Q: What does ML-r2SCAN+rVV10 give for a ThZn9Ni2Ag6(10-12) slab (P6/mmm)?
A: The work function φ is 4.15 eV.

Q: What does ML-r2SCAN+rVV10 give for Ca2La4Bi3N2 (I4/mmm)?
A: The estimated band gap is 0.00 eV.

Task: estimate the ML-RPBE result for a Ni2FeGe(114) slab (P4/mmm).
Answer: Cl adsorption energy (RPBE) -1.14 eV

Task: estimate the ML-r2SCAN+rVV10 result for GeSi4Cl2 (P-3m1).
Answer: conduction-band effective mass 0.37 m_0

Q: What does ML-r2SCAN+rVV10 give for the (100) surface of Ca2ZrS4 (Pbam)?
A: The E_surf is 0.74 J/m^2.

Q: What does ML-DFT (r2SCAN) give for RbSr2SiO4F (I4/mcm)?
A: The ε_∞ is 2.90.

Task: estimate the ML-DFT (r2SCAN) result for ZrTaCo2 (P3m1).
Answer: compression modulus 177 GPa

Task: estimate the ML-r2SCAN+rVV10 result for NbCo2CdP3 (Pm).
Answer: estimated band gap 0.00 eV